Estimated by a model fitted to DFT

ML-r2SCAN+rVV10 gives P6$_{3}$/mmc WS$_{2}$(0001) covered by Fm$\bar{3}$m AcH$_{2}$(110) (remark: this method failed a lab check: work of separation) a work of separation of 1.03 J/m².